Surrogate-model predictions

Ni(110) (Fm-3m) on MgRh₂O₄(110) (Fd-3m)
functional: ML-r2SCAN+rVV10
remark: this method failed a lab check: work of separation
work of separation per unit area: 3 J m-2

Fm-3m DyH2(111) on Fm-3m Au(110)
functional: ML-r2SCAN+rVV10
work of separation per unit area: 2.5 J m-2

P21/c MoO2(010) on Pmc21 InGaN2(010) [wurtzite (10-10)]
functional: ML-r2SCAN+rVV10
remark: this method failed a lab check: work of separation
work of separation per unit area: 1.5 J m-2

Pt(111) (Fm-3m) on Rb₂TeCl₆(111) (Fm-3m)
functional: ML-r2SCAN+rVV10
remark: this method failed a lab check: work of separation
work of separation per unit area: 0.5 J m-2

P21/m Ir4Si5(001) on Fm-3m Yb(110)
functional: ML-r2SCAN+rVV10
work of separation per unit area: 2.6 J m-2

In₆S₇(101) (P2₁/m) on TlErS₂(0001) (R-3m)
functional: ML-r2SCAN+rVV10
work of separation per unit area: 0.3 J m-2

F-43m BAs(111)B on Fm-3m ThO2(111)
functional: ML-r2SCAN+rVV10
work of separation per unit area: 1.1 J m-2

Pm-3m MgPd(110) on Fm-3m Ar(110)
functional: ML-r2SCAN+rVV10
remark: this method failed a lab check: work of separation
work of separation per unit area: 0.2 J m-2

MoP(10-10) (P-6m2) on YPt₂(111) (Fd-3m)
functional: ML-r2SCAN+rVV10
work of separation per unit area: 3.1 J m-2

YPt₃(110) (Pm-3m) on Ir(100) (Fm-3m)
functional: ML-r2SCAN+rVV10
work of separation per unit area: 4.5 J m-2

Ag₂BaGeS₄(110) (I-42m) on Y₆WO₁₂(10-11) (R-3)
functional: ML-r2SCAN+rVV10
work of separation per unit area: 1.5 J m-2

P-6m2 WC(10-10) on R-3m KTbS2(0001)
functional: ML-r2SCAN+rVV10
remark: this method failed a lab check: work of separation
work of separation per unit area: 0.4 J m-2

SrRuO₃(010) (Pnma) on NdAlO₃(01-12) (R-3c)
functional: ML-r2SCAN+rVV10
remark: this method failed a lab check: work of separation
work of separation per unit area: 2.7 J m-2

Pnma NaMgF3(001) on Pbam Bi2Al4O9(010)
functional: ML-r2SCAN+rVV10
work of separation per unit area: 0.4 J m-2

Fm-3m Ni(100) on I-42d AgAlTe2(110)
functional: ML-r2SCAN+rVV10
remark: this method failed a lab check: work of separation
work of separation per unit area: 2 J m-2

Fe₂B(101) (I4/mcm) on CeO₂(110) (Fm-3m)
functional: ML-r2SCAN+rVV10
remark: this method failed a lab check: work of separation
work of separation per unit area: 1.7 J m-2